# ML estimates for known or invented materials

With ML-r2SCAN, we obtain for Gd3Au5O12 in #15 a formation energy per atom of -1.57 eV atom⁻¹.